Properties predicted by machine learning for known or invented materials.

- glassy 86.4SiO2–13.6Ta2O5 (mol%): an ML model of a learned potential density 3.36 g/cm³
- glassy As25Si19S40Te16: an ML model of a learned potential density 3.03 g/cm³
- glassy Si0.81La0.19O1.225N0.453: an ML model of a learned potential density 3.38 g/cm³
- glassy Al0.61Si0.39O1.233N0.308: an ML model of a learned potential density 2.78 g/cm³
- glassy S35Sb19Ge6Se40: an ML model of a learned potential density 4.02 g/cm³
- glassy 45.6La2O3–40SiO2–14.4Sc2O3 (mol%): an ML model of a learned potential density 5.10 g/cm³
- glassy Ta0.37Y0.32Si0.31O1.473N0.368: an ML model of a learned potential density 5.65 g/cm³
- amorphous Pb26Ga17Te57: an ML model of a learned potential density 5.57 g/cm³
- glassy Si15Ge9As5Se71: an ML model of a learned potential density 3.53 g/cm³
- glassy Si0.74Sc0.19Al0.07O1.014N0.571: an ML model of a learned potential density 2.83 g/cm³
- amorphous Si91La9 oxynitride with 30% N: an ML model of a learned potential density 2.94 g/cm³
- glassy Si23As10Se67: an ML model of a learned potential density 3.34 g/cm³
- glassy Si8As6S86: an ML model of a learned potential density 2.01 g/cm³
- glassy 51TiO2–26SiO2–23SrO (mol%): an ML model of a learned potential density 3.82 g/cm³
- amorphous As91Al9 oxynitride with 6% N: an ML model of a learned potential density 3.53 g/cm³
- glassy 42.6SrO–39.1SiO2–18.3Al2O3 (mol%): an ML model of a learned potential density 3.32 g/cm³